Rough figures, taken from calculations and perturbed at random

crystal; space group; system; theory; remark; result
zinc-blende indium monophosphide; F-43m, no. 216; defect pair of tin at the indium position and a missing phosphorus atom; approximate HSE06; -; Eb for neutral pair from neutral constituents (isolated defects minus complex) 1.34 eV
β-trisilicon tetranitride; -; defect pair of carbon at the silicon position and an interstitial hydrogen atom; approximate HSE06; -; Eb for C_Si (q = -2) + H_i (q = -1) ⇌ (C_Si–H_i) (q = -3) (isolated defects minus complex) 1 eV
hafnon (hafnium(IV) silicate); -; defect pair of phosphorus at the silicon position and phosphorus at the silicon position; approximate HSE06; -; Eb for neutral pair from neutral constituents (isolated defects minus complex) 2.12 eV
zinc-blende gallium monoarsenide; -; defect pair of tin at the gallium position and a missing arsenic atom; approximate HSE06; "Sn_Ga–v_As(-1) can rearrange into a lower defect; Sn_Ga–v_As can rearrange into a lower defect; v_As can rearrange into a lower defect"; Eb for Sn_Ga (q = +1) + V_As (q = -1) + e⁻ ⇌ (Sn_Ga–V_As) (q = -1) (isolated defects minus complex) 1.17 eV
monoclinic zirconium(IV) oxide; -; defect pair of gallium at the zirconium position and an interstitial fluorine atom; approximate HSE06; -; (2-/0) level relative to the valence band maximum 2.34 eV
wurtzite beryllium monoxide; P6_3mc, no. 186; diffusion of interstitial chlorine, q=-1; approximate HSE06; -; Em (3D) 1.69 eV
cubic diamond (carbon); -; defect pair of substitutional magnesium and substitutional sulfur; approximate HSE06; -; Eb for neutral pair from neutral constituents (isolated defects minus complex) 7.2 eV
wurtzite AlN; P63mc; Ge on Al's site next to Zr on Al's site; approximate HSE06; -; acceptor ionization energy (-/0) 4.38 eV
4H-carborundum; -; defect pair of oxygen at the carbon position and an interstitial fluorine atom; approximate HSE06; -; Eb for O_C (q = +1) + F_i (q = -1) ⇌ (O_C–F_i) (q = 0) (isolated defects minus complex) 2.28 eV
rutile SnO2; P42/mnm; F on O's site next to Zn on Sn's site; approximate HSE06; -; (0/+) level relative to the valence band maximum 0.3 eV
fluorite calcium difluoride; -; defect pair of yttrium at the calcium position and a missing fluorine atom; approximate HSE06; -; (0/+) level relative to the valence band maximum 7.53 eV
disilicon dinitride oxide (Si2N2O); Cmc2_1, no. 36; defect pair of phosphorus at the silicon position and phosphorus at the silicon position; approximate HSE06; "some electrons of P_Si–P_Si(-4) may be the host's own; P_Si–P_Si(-4) may not be converged"; (4-/2-) level relative to the valence band maximum 5.7 eV